Estimates, from a fitted model

For each compound: ML-estimated volume per atom [Å³ per atom]; ML-estimated compression modulus [gigapascals]
TeAsBr = 29.3, 21.1
Cs₂KRhF₆ = 18.60, 38.0
SrBe₃Zn₂Ge₃O₁₂ = 11.49, 118
HgTe₅H₁₀SBr₄N₂ = 19.51, 14.9
SnV₂O₆Cl₂ = 16.80, 30.5
BaCl3 = 27.1, 29.1
KCrSO₄F = 14.01, 43.5
Dy2TaCoO6 = 11.92, 178